Estimates for ideal, clean interfaces

ML-estimated r2SCAN+rVV10 gives P4/mmm CoPt(100) on top of Fm3̄m YH₂(110) a work of separation W_sep of 3.75 J/m2.